# Approximate values from a learned model for real and hypothetical materials (not first-principles results)

crystal	symmetry	case	theory	remark	result
InSb10Te7	P-3m1	-	ML-r2SCAN+rVV10	-	volumetric mass density 6.42 g/cm^3
YFe3Al2	Cmmm, no. 65	-	ML-r²SCAN	-	density of states at the Fermi level 0.539 per eV per atom
Y2Mo2C3	C2/m, no. 12	-	ML-r²SCAN	-	stiffness coefficient c11 286 GPa
PtSc2S4	Cmmm, no. 65	-	ML-r2SCAN+rVV10	-	volumetric mass density 4.92 g/cm^3
Cr2UO6	P-31m	-	ML-r2SCAN+U	-	volume 11.2 A^3/atom
Co2Ni3Rh10W5	Cccm, no. 66	-	ML-r²SCAN	-	ρλ 16.7 ×10⁻¹⁶ Ω m²
MgAs4	P41212, no. 92	substitutional O on the As site, growth conditions giving the lowest defect formation energy	ML-r2SCAN with HSE06 band edges	further charges may be stable	formation energy at the VBM for charge state -1 3.95 eV
interface between Zn (0001) and rock salt-type ZrN (001)	-	-	ML-r2SCAN+rVV10	this method failed a lab check	effective work of adhesion min(W_sep, 2γ_metal) 1.18 J/m2
Ba2PtSn4	R3m, no. 160	-	ML-r²SCAN	-	Im ε_inter at ħω = 1 eV 24.2
La8Si7PRu8C4	C2/m, no. 12	-	ML-r²SCAN	-	total solar absorptance of an opaque surface 51.5 %
NaGaS2	R-3m, no. 166	native Na interstitial	ML-HSE06	further charges may be stable	(+1/0) thermodynamic transition level below the conduction band edge 0.01 eV
O3NiF6	P21/c, no. 14	-	ML-r2SCAN and HSE06	-	ionic contribution to the dielectric constant 2.42
RbYO2	I41/amd, no. 141	-	ML-r²SCAN	-	Fröhlich coupling constant α for holes 5.2
CsLaMnS3	Cmcm, no. 63	-	ML-r2SCAN+rVV10 shifted to the HSE06 gap	-	estimated blueshift of the absorption onset from the bandgap 0.144 eV
KRb3Ni4F12	P21/c, no. 14	-	ML-r2SCAN+U	-	ΔH_f (incl. SOC) -2.63 eV/atom
LuVO4	I41/a, no. 88	H in an interstitial position	ML-r2SCAN with HSE06 band edges	further charges may be stable	(+1/0) thermodynamic transition level below the conduction band edge 1.55 eV